ordered Mg0.5Zn0.5F2 (I4_1md) | ML-r2SCAN+U and HSE06 | ionic permittivity: 4.1
RbLaCdSe3 (Cmcm) | ML-r2SCAN and r2SCAN+rVV10 | ionic permittivity: 6
Ga8TaNb7O32 (Cm) | ML-r2SCAN meta-GGA | ionic permittivity: 14
Pb3ZrHf2O9 (P-1) | ML-r2SCAN meta-GGA | ionic permittivity: 72
CaHf2O5 (Pmmn) | ML-r2SCAN meta-GGA | ionic permittivity: 13
K2MnNb6Br18 (R3) | ML-r2SCAN+U and HSE06 | ionic permittivity: 3.5
WO2(SiO3) (Cc) | ML-r2SCAN meta-GGA | ionic permittivity: 8
TlIr2Se3 (R-3m) | ML-r2SCAN meta-GGA | ionic permittivity: 4.0
AlAs3Se6 (P2_1/m) | ML-r2SCAN and r2SCAN+rVV10 | ionic permittivity: 17
Ca9Ge4O (C2/m) | ML-r2SCAN meta-GGA | ionic permittivity: 15
Sr7CaPt2O12 (R32) | ML-r2SCAN meta-GGA | ionic permittivity: 9
Mg2CdS3 (Cmc21) | ML-r2SCAN and r2SCAN+rVV10 | ionic permittivity: 2.7
La3In5O12 (Ia-3d) | ML-r2SCAN+U and PBEsol+U | ionic permittivity: 10
Ag2AtF·H2O (P2_1) | ML-r2SCAN meta-GGA | ionic permittivity: 6
antimony sulfobromide (SbSBr) (Pnma) | ML-r2SCAN and r2SCAN+rVV10 | ionic permittivity: 59
Sr3As4 (Fdd2) | ML-r2SCAN and r2SCAN+rVV10 | ionic permittivity: 6